Neural-network predictions

When Sr6ScV2O12 in C2/m, monoclinic is calculated with ML-DFT (r2SCAN), the rigidity modulus is 75 GPa. When Sr2PdAl3 in Cm, monoclinic is calculated with ML-DFT (r2SCAN), the rigidity modulus is 26 GPa. We ran ML-DFT (r2SCAN) on SiPt2 in R-3m, rhombohedral and found that its rigidity modulus is 64 GPa. When Sr2RhGeN in P4/mmm, tetragonal is calculated with ML-DFT (r2SCAN), the rigidity modulus is 37 GPa. We ran ML-DFT (PBEsol) on MgOs2O6 in P2_1/c, monoclinic and found that its rigidity modulus is 100 GPa. When AlGeB12Ir4W3 in P-1, triclinic is calculated with ML-DFT (r2SCAN), the rigidity modulus is 146 GPa. We ran ML-DFT (r2SCAN) on BaSnC in Immm and found that its rigidity modulus is 23 GPa. When LaNd7Bi7SbO24 in Pnma is calculated with ML-r2SCAN+U, the rigidity modulus is 37 GPa. We ran ML-r2SCAN+rVV10 on Os3Te2Se4 in Pbca and found that its rigidity modulus is 108 GPa. We ran ML-DFT (r2SCAN) on Ca3PdAg2 in Cmmm, orthorhombic and found that its rigidity modulus is 19 GPa. We ran ML-DFT (r2SCAN) on Ca3Pd8Cu in R3m, rhombohedral and found that its rigidity modulus is 37 GPa. We ran ML-r2SCAN+rVV10 on ScInSiBi7 in Amm2, orthorhombic and found that its rigidity modulus is 13 GPa. When Hf2Cr2Fe7Ni5 in P4/mnc, tetragonal is calculated with ML-DFT (PBEsol), the rigidity modulus is 93 GPa. We ran ML-DFT (r2SCAN) on LiLa15NiSn7Rh14 in Cmmm, orthorhombic and found that its rigidity modulus is 27 GPa. We ran ML-DFT (r2SCAN) on CaZn3Sb in P4/mbm, tetragonal and found that its rigidity modulus is 20 GPa. We ran ML-DFT (r2SCAN) on AgTaWO6 in P-31c, trigonal and found that its rigidity modulus is 27 GPa. We ran ML-r2SCAN+rVV10 on Ba2AuZnN in P4/mmm, tetragonal and found that its rigidity modulus is 25 GPa. When Ti3Mn2Pt in P4/mmm is calculated with ML-DFT (r2SCAN), the rigidity modulus is 83 GPa. We ran ML-DFT (r2SCAN) on rock-salt NdS and found that its rigidity modulus is 44 GPa. We ran ML-DFT (r2SCAN) on InRuSbO6 in P4_2nm, tetragonal and found that its rigidity modulus is 94 GPa. We ran ML-DFT (r2SCAN) on CaYGaGe in Amm2, orthorhombic and found that its rigidity modulus is 46 GPa. We ran ML-r2SCAN+U on Ca2MnSnO6 in P21/c and found that its rigidity modulus is 99 GPa. When ZrRh2Mo in Immm, orthorhombic is calculated with ML-DFT (r2SCAN), the rigidity modulus is 86 GPa. When PbSn in F-43m, cubic is calculated with ML-DFT (r2SCAN), the rigidity modulus is 16 GPa.